Estimates for ideal, clean interfaces

At the ML-r2SCAN+rVV10 level, rhombohedral barium titanate (11-20) on a Ga2AsP(100) [zincblende (110)] substrate shows a work of separation of 1.28 J/m².
According to ML-r2SCAN+rVV10, palladium monogermanide (101) on a Nb3B2(111) substrate has a work of separation of 3.47 J/m².
At the ML-r2SCAN+rVV10 level, MnIr(110) on a PdCu3(110) substrate shows a work of separation of 3.77 J/m².
At the ML-r2SCAN+rVV10 level, hexagonal copper aluminum oxide (11-20) on a hexagonal molybdenum disulfide (0001) substrate shows a work of separation of 0.46 J/m².
At the ML-r2SCAN+rVV10 level, nickel(II) sulfide (11-20) on a Nb3Te(100) substrate shows a work of separation of 3.42 J/m².
According to ML-r2SCAN+rVV10, the ruthenium diboride (210)/aluminum(001) interface (remark: this method has passed no lab check, and failed one on pairs that react) has a work of separation of 2.75 J/m².
At the ML-r2SCAN+rVV10 level, Cmcm YGe(001) on Fm-3m Ac(100) shows a work of separation of 1.59 J/m².
At the ML-r2SCAN+rVV10 level, Zr5Te6(10-11) on a CoPt(101) substrate shows a work of separation of 1.64 J/m².
According to ML-r2SCAN+rVV10, Cmcm LaRh(111) on P4/mmm CoPt(100) has a work of separation of 3.47 J/m².
At the ML-r2SCAN+rVV10 level, P63/mmc Sm(0001) on Pnnm CrB4(001) shows a work of separation of 3.51 J/m².
At the ML-r2SCAN+rVV10 level, the B-ended rhenium diboride (0001)/barium(110) interface (remark: this method has passed no lab check, and failed one on pairs that react) shows a work of separation of 2.35 J/m².
At the ML-r2SCAN+rVV10 level, P63/mmc TiSe(10-10) on P63/mmc Os(10-10) shows a work of separation of 3.24 J/m².
At the ML-r2SCAN+rVV10 level, Fm-3m TaN(100) on Pnnm OsSb2(101) (remark: this method failed a lab check: work of separation) shows a work of separation of 2.28 J/m².
According to ML-r2SCAN+rVV10, barium oxide (100) on a bismuth oxytelluride (101) substrate has a work of separation of 0.81 J/m².
According to ML-r2SCAN+rVV10, I4/mmm SrGa4(112) on Fm-3m KCl(110) (remark: this method failed a lab check: work of separation) has a work of separation of 0.5 J/m².
According to ML-r2SCAN+rVV10, gallium antimonide (110) on a rubidium trisulfide (100) substrate has a work of separation of 0.63 J/m².
According to ML-r2SCAN+rVV10, R-3 BiI3(01-12) on Immm CsO(010) has a work of separation of 0.55 J/m².
According to ML-r2SCAN+rVV10, Cr(110) on BaF2(111) (fluorite structure) (remark: this method failed a lab check: a work of adhesion's change between two substrates) has a work of separation of 0.67 J/m².
At the ML-r2SCAN+rVV10 level, nickel(111) on a lanthanum oxysulfide (0001) substrate (remark: this method failed a lab check: work of separation) shows a work of separation of 1.26 J/m².
At the ML-r2SCAN+rVV10 level, dimolybdenum boride (101) on an iridium(100) substrate shows a work of separation of 6.12 J/m².
According to ML-r2SCAN+rVV10, sodium bromide (100) on a Ba5Sb4(100) substrate has a work of separation of 0.35 J/m².
At the ML-r2SCAN+rVV10 level, C2/m CuAl(001) on Pca21 PtGeSe(100) (remark: this method failed a lab check: work of separation) shows a work of separation of 1.91 J/m².
At the ML-r2SCAN+rVV10 level, niobium digermanide (10-10) on a magnesium silicon nitride (100) substrate (remark: this method failed a lab check: work of separation) shows a work of separation of 2.4 J/m².
At the ML-r2SCAN+rVV10 level, P-31m Ta2N(11-2-1) on P-3m1 Hf2N2S(01-11) (remark: this method failed a lab check: work of separation) shows a work of separation of 2.34 J/m².